Crystal; Method; Remark; Electron barrier [eV]
Mg2Er/AlN (10-10); ML-r2SCAN with HSE06 band edges; "this method failed a lab check; 4f levels left out"; 2.5